Compound  Symmetry  Case  Theory  Remark  Result
trigonal Ta3Br2Cl6  P-3m1, no. 164  -  ML-r2SCAN+rVV10  without LO-TO splitting  highest Γ-point phonon frequency 351 cm^-1
La2AgSn3  Fmmm  -  ML-r²SCAN  -  E_f -0.69 eV/atom
non-crystalline Ge30Te57S13  -  -  ML-r2SCAN+D3  a learned potential made the glass  estimated bandgap energy with band tails omitted 1.03 eV
GaP0.125As0.875/In0.0625Al0.9375As0.9375P0.0625 interface, (110) orientation, at the in-plane lattice constant of Ge  -  -  ML-HSE06 + SOC  this method failed a lab check  conduction band discontinuity ΔEc (positive if higher in In0.0625Al0.9375As0.9375P0.0625) 0.04 eV
rhombohedral LaAlF6  R-3m, no. 166  -  ML-HSEsol  -  estimated bandgap 9.50 eV
tetragonal ordered RhAl0.5In0.5  P4/mmm, no. 123  -  ML-r²SCAN  -  estimated bandgap 0.00 eV
tetragonal Sr2YGe2Mo3O12  P4mm, no. 99  germanium–strontium anti-site defect pair, charge: 0  ML-r²SCAN  -  total energy change on exchanging the positions of two nearby atoms 4.26 eV
Hf5Ga3/SiGe(100) Schottky contact  -  -  ML-r2SCAN with HSE06 band edges  this method failed a lab check  Ec − EF at the interface 0.50 eV
monoclinic Hf2ON2  P2_1/m, no. 11  -  ML-r²SCAN  -  hole mass 0.96 m0
non-crystalline P0.68Ga0.32O1.09N0.727  -  -  ML-r2SCAN+rVV10  a learned potential made the glass  E 105 GPa
amorphous Ta48Si38Al14 oxynitride with 32% N  -  -  ML-r²SCAN  a learned potential made the glass  estimated band gap Eg including band-tail states 2.52 eV
HfSn/gallium phosphide (110) Schottky contact  -  -  ML-r2SCAN with HSE06 band edges  this method failed a lab check  Ec − EF at the interface 1.07 eV